Properties predicted by machine learning

| Formula | Symmetry | Functional | Predicted band-gap energy [eV] |
|---|---|---|---|
| CrPd₂Ge₃ | Pmc2₁ | ML-r²SCAN | 0.00 |
| NaLi2PaS4 | P2/m | ML-r²SCAN | 1.73 |
| Nb₄CoP | P4/mcc | ML-r²SCAN | 0.00 |
| Hf₃Pd₄In₂ | P3̄m1 | ML-r²SCAN | 0.00 |
| Fe₂W₃O₁₂ | Pbcn | ML-r²SCAN | 2.15 |
| Ti₇B₁₀C₂ | R3̄m | ML-r²SCAN | 0.00 |
| NiCuAu | C2/m | ML-r²SCAN | 0.00 |
| Fe₄Cu₃NiPt₈ | Pmmm | ML-r²SCAN | 0.00 |
| MnHf₂CrN₅ | I4/mmm | ML-r²SCAN | 0.00 |
| Cs₂TcI₅Br | I4mm | ML-r2SCAN+rVV10 | 1.21 |
| Mg₂Cu₂Si₂S₇O₁₇ | P2₁/c | ML-r2SCAN+U | 2.56 |
| Al4ZnCu3SiNi15 | P4/mmm | ML-r²SCAN | 0.00 |